Machine-learning estimates, not calculations

Task: estimate the estimated HSE06 result for substitutional Br on the O sublattice next to a Sn atom occupying a Ga site in β-Ga2O3 (C2/m).
Answer: complex binding energy, Br_O(+1) + Sn_Ga(+1) → Br_O–Sn_Ga(+2) -0.83 eV

Task: estimate the ML-predicted HSE06 result for P on the N site beside Nb on the Al site in wurtzite AlN.
Answer: charge-conserving binding energy for Nb_Al(+2) + P_N(0) → Nb_Al–P_N(+2) 0.43 eV

Task: estimate the ML-estimated HSE06 result for a vacancy of Zr next to interstitial F in monoclinic ZrO2 (P21/c).
Answer: pair binding energy at total charge -5 0.09 eV

Q: What does ML-HSE06 give for a complex of the Li_Be substitutional defect and a single Sr atom replacing Be at nearest-neighbour separation in wurtzite BeO (P63mc)?
A: The energy gain upon Li_Be(0) + Sr_Be(+2) → Li_Be–Sr_Be(+2) is 0.82 eV.

Q: What does ML-estimated HSE06 give for the nearest-neighbour pair of a single S atom replacing C and one S atom in place of a host C atom in 4H-SiC (P63mc)?
A: The complex binding energy for total charge 0 is 0.27 eV.

Task: estimate the estimated HSE06 result for an aluminum atom occupying a hafnium site paired with potassium replacing a hafnium atom in monoclinic HfO2.
Answer: complex binding energy with E_F at the conduction band's bottom 0.35 eV

Q: What does ML-estimated HSE06 give for the Pt_Si-K_i complex in silicon?
A: The energy gain upon Pt_Si(-1) + K_i(+1) → Pt_Si–K_i(0) is 0.62 eV.

Task: estimate the surrogate HSE06 result for the 1NN complex of H at an interstitial site with one Br atom in place of a host O atom in θ-Al2O3.
Answer: complex binding energy, Br_O(+1) + H_i(+1) → Br_O–H_i(+2) -0.27 eV